Machine-learning estimates, not calculations

Within ML-HSE, a pair made of an In atom occupying a Zn lattice site and a Li interstitial in wurtzite ZnO is found to have a binding energy (positive if they attract) (between neutral defects) of -0.49 eV.
Within ML-HSE, a pair made of a F atom occupying an O lattice site and a Te atom occupying an O lattice site in bixbyite In2O3 (remark: shallow levels aren't counted) is found to have a transition level above valence band (+3/+1) of 1 eV.
Within ML-HSE, a pair made of a Zn atom occupying a Ga lattice site and a F interstitial in beta-Ga2O3 is found to have a binding energy (positive if they attract) (Fermi level at mid-gap) of -0.21 eV.
A pair made of a Mg atom occupying a Ti lattice site and a Te atom occupying an O lattice site in anatase TiO2 was studied in ML-estimated HSE, where its binding energy (positive if they attract) (between neutral defects) equals 2.77 eV.
Within ML-estimated HSE, a pair made of a Ti atom occupying a Hf lattice site and a H interstitial in monoclinic HfO2 [#14] (remark: shallow levels aren't counted) is found to have a transition level above valence band (-2/-3) of 5.58 eV.
Within surrogate HSE, a pair made of a C atom occupying an O lattice site and a Ni interstitial in A-type La2O3 (remark: shallow levels aren't counted) is found to have a transition level above valence band (+2/+1) of 2.93 eV.
Mg-vacancy-assisted migration of Mg-site B in rock-salt MgO (1- charge state) was studied in ML-estimated r²SCAN, where its migration barrier equals 2.24 eV.
Within estimated HSE, a pair made of a Ca atom occupying a Ga lattice site and a Ta atom occupying a Ga lattice site in wurtzite GaN [#186] (remark: shallow levels aren't counted) is found to have a transition level above valence band (+1/0) of 2.99 eV.
A pair made of an Y vacancy defect and a C interstitial in cubic Y2O3 [#206] was studied in surrogate HSE, where its binding energy (positive if they attract) (v_Y(-3) + C_i(+1) → v_Y–C_i(-2)) equals 2.76 eV.
Within ML-predicted HSE, Ga on Hf's site next to Te on O's site in HfSiO4 [I41/amd] (remark: shallow levels aren't counted) is found to have a transition level above valence band (+3/+1) of 1.28 eV.
A pair made of a Ni atom occupying an Al lattice site and a Zn atom occupying an Al lattice site in α-Al2O3 was studied in ML-predicted HSE (remark: shallow levels aren't counted), where its transition level above valence band (-3/-4) equals 8.1 eV.
Within ML-r²SCAN, Ge diffusing interstitially in zinc-blende BAs (4+ charge state) is found to have a migration barrier of 2.71 eV.
Within surrogate HSE, a pair made of a Ca atom occupying a Si lattice site and a N vacancy defect in beta-Si3N4 (remark: shallow levels aren't counted) is found to have a transition level above valence band (-1/-2) of 4.26 eV.
Within surrogate HSE, a pair made of an In atom occupying a Si lattice site and a C self-interstitial in 4H-SiC (remark: shallow levels aren't counted) is found to have a transition level above valence band (-1/-2) of 3.1 eV.
A pair made of a Ga atom occupying a Zr lattice site and a P atom occupying a Zr lattice site in HfZrO4 [#7] (chemically ordered alloy) was studied in ML-predicted HSE, where its binding energy (positive if they attract) (Fermi level at the conduction band's bottom) equals -0.39 eV.
B diffusing interstitially in α-quartz GeO2 (3+ charge state) was studied in ML-predicted r²SCAN, where its migration barrier equals 0.87 eV.
Within ML-HSE, a pair made of a Mg atom occupying a Zr lattice site and an O-on-Zr antisite defect in monoclinic ZrO2 is found to have a binding energy (positive if they attract) (Mg_Zr(-2) + O_Zr(-4) → Mg_Zr–O_Zr(-6)) of -0.8 eV.
Within estimated HSE, Ni diffusing interstitially in bulk 2H-MoS2 (2+ charge state) is found to have a migration barrier of 0.95 eV.
Within estimated r²SCAN, Sn migration by the interstitial mechanism in LaAlO3 [R-3c] (rhombohedral, charge +2) is found to have a migration barrier of 1.57 eV.
Within surrogate HSE, a pair made of a Si atom occupying an Al lattice site and a Li interstitial in wurtzite AlN [#186] is found to have a binding energy (positive if they attract) (between neutral defects) of 1.58 eV.
A pair made of a substitutional O impurity and a H interstitial in diamond cubic Si [#227] was studied in ML-HSE, where its binding energy (positive if they attract) (Fermi level at mid-gap) equals 2.09 eV.
A pair made of a substitutional Bi impurity and a substitutional Co impurity in diamond-cubic Ge was studied in ML-predicted HSE (remark: shallow levels aren't counted), where its transition level above valence band (+1/0) equals 0.12 eV.
Within ML-estimated HSE, a pair made of an As atom occupying a Zn lattice site and a N atom occupying a S lattice site in cubic ZnS is found to have a binding energy (positive if they attract) (As_Zn(+1) + N_S(-1) → As_Zn–N_S(0)) of 1.21 eV.
Be on In's site next to interstitial C in zinc-blende InP [F-43m] was studied in ML-HSE (remark: shallow levels aren't counted), where its transition level below conduction band (0/-1) equals 0.19 eV.